# Values estimated by a neural network for real and hypothetical materials (not first-principles results)

With ML-r²SCAN, we obtain for TaSc2 [Pnma, orthorhombic] a predicted electronic band gap of 0.00 eV. With ML-r2SCAN+rVV10, we obtain for Cs3La3ZrSe8 [R-3m] a predicted electronic band gap of 1.96 eV. Calculations on BaAu2(SO4)4 [C2/m, monoclinic] with ML-r²SCAN yield a predicted electronic band gap of 2.27 eV. With ML-r2SCAN+rVV10, we obtain for RbLaMnCr2Se6 [Cc, monoclinic] a predicted electronic band gap of 0.60 eV. With ML-r²SCAN, we obtain for CaY2Ga8Si5 [P3m1, trigonal] a predicted electronic band gap of 0.00 eV. With ML-r²SCAN, we obtain for W42Tc6Si11 [Pmm2, orthorhombic] a predicted electronic band gap of 0.00 eV. Calculations on Mo3CTeF [P2_1/m, monoclinic] with ML-r²SCAN yield a predicted electronic band gap of 0.00 eV. Calculations on Ba6PtP [C2/m, monoclinic] with ML-r2SCAN+rVV10 yield a predicted electronic band gap of 0.00 eV. Calculations on Nd7B8Au8TeSeS3 [P1, triclinic] with ML-r2SCAN+rVV10 (remark: 4f levels left out) yield a predicted electronic band gap of 0.00 eV. Calculations on Ca2PtIn [Amm2, orthorhombic] with ML-r²SCAN yield a predicted electronic band gap of 0.00 eV. Calculations on RhCu8 [Fd-3m, cubic] with ML-r²SCAN yield a predicted electronic band gap of 0.00 eV. With ML-r²SCAN, we obtain for ordered Al0.5Ga0.5Au3 [P6mm, hexagonal] a predicted electronic band gap of 0.00 eV. Calculations on Li2FeVO4 [I-4m2, tetragonal] with ML-r2SCAN+U yield a predicted electronic band gap of 0.79 eV. Calculations on V5Co2PdB5 [Pmma] with ML-PBEsol yield a predicted electronic band gap of 0.00 eV. Calculations on ORhTe [F-43m] with ML-r2SCAN+rVV10 yield a predicted electronic band gap of 0.00 eV. Calculations on Sc2RhSb6 [I4_122, tetragonal] with ML-r2SCAN+rVV10 yield a predicted electronic band gap of 0.00 eV. With ML-r2SCAN+U, we obtain for LuRu2PdN [Cmcm, orthorhombic] a predicted electronic band gap of 0.00 eV. With ML-r²SCAN, we obtain for Hf3ScN [Cmcm, orthorhombic] a predicted electronic band gap of 0.00 eV. Calculations on LuV3O9 [P2_1/m, monoclinic] with ML-r2SCANh yield a predicted electronic band gap of 3.74 eV. Calculations on K3YO4 [P2/c, monoclinic] with ML-r2SCAN+rVV10 yield a predicted electronic band gap of 3.31 eV. Calculations on Pd8BiAs2 [P-1, triclinic] with ML-r²SCAN yield a predicted electronic band gap of 0.00 eV. Calculations on Zn3(SeO3)2Cl2 [C2/m, monoclinic] with ML-r²SCAN yield a predicted electronic band gap of 4.33 eV. Calculations on SrAl2Si4IrAu8 [R-3m, rhombohedral] with ML-r²SCAN yield a predicted electronic band gap of 0.00 eV. With ML-r²SCAN, we obtain for Cd3Al6SiAs4Se8 [I-42m, tetragonal] a predicted electronic band gap of 1.98 eV.